Estimates for ideal, clean interfaces

## tetragonal Nb$_{5}$Ge$_{3}$ (101) on hexagonal InGaO$_{3}$ (0001)
ML-estimated r2SCAN+rVV10 results
remark: this method failed a lab check: work of separation
work of separation: 2.8 J/m²

## I4/mcm Fe2B(101) on Fd-3m Si(100)
ML-estimated r2SCAN+rVV10 results
remark: this method failed a lab check: work of separation
work of separation: 3.4 J/m²

## Pb (111) coating on PbWO$_{4}$ (101)
ML-estimated r2SCAN+rVV10 results
remark: this method failed a lab check: a work of adhesion's change between two substrates
work of separation: 0.4 J/m²

## cubic LaZn (110) on tetragonal InGaAs$_{2}$ (100) [zincblende (110)]
ML-estimated r2SCAN+rVV10 results
remark: this method failed a lab check: work of separation
work of separation: 1.8 J/m²

## tetragonal Ir$_{3}$Si (101) on orthorhombic MoO$_{3}$ (100)
ML-estimated r2SCAN+rVV10 results
remark: this method failed a lab check: work of separation
work of separation: 1.1 J/m²

## cubic RhSi (110) on hexagonal Er (0001)
ML-estimated r2SCAN+rVV10 results
work of separation: 3.7 J/m²

## cubic BaZrO$_{3}$ (110) on cubic C (110)
ML-estimated r2SCAN+rVV10 results
work of separation: 1.9 J/m²

## trigonal Ta$_{2}$C (0001) on hexagonal PbI$_{2}$ (0001)
ML-estimated r2SCAN+rVV10 results
remark: this method failed a lab check: work of separation
work of separation: 0.7 J/m²

## Fm-3m ZrC(100) on Cmcm Pd3S(001)
ML-estimated r2SCAN+rVV10 results
work of separation: 2.5 J/m²

## Pm-3n W(110) on F-43m NdPdBi(110)
ML-estimated r2SCAN+rVV10 results
remark: this method failed a lab check: work of separation
work of separation: 3.2 J/m²

## cubic NdSb (100) on hexagonal MoS$_{2}$ (0001)
ML-estimated r2SCAN+rVV10 results
remark: this method failed a lab check: work of separation
work of separation: 0.4 J/m²

## orthorhombic Ag$_{3}$Sn (100) on hexagonal SrPd$_{5}$ (0001)
ML-estimated r2SCAN+rVV10 results
work of separation: 3.1 J/m²

## tetragonal V$_{3}$S (110) on cubic PtSn$_{2}$ (110)
ML-estimated r2SCAN+rVV10 results
work of separation: 2.1 J/m²

## monoclinic HfSe$_{3}$ (001) on hexagonal BN (0001)
ML-estimated r2SCAN+rVV10 results
work of separation: 0.3 J/m²

## R-3c LaCuO3(01-12) on Pm-3m TbMg(100)
ML-estimated r2SCAN+rVV10 results
work of separation: 7.3 J/m²

## orthorhombic PtGe (001) on hexagonal AlB$_{2}$ (10$\bar{1}$2)
ML-estimated r2SCAN+rVV10 results
work of separation: 2 J/m²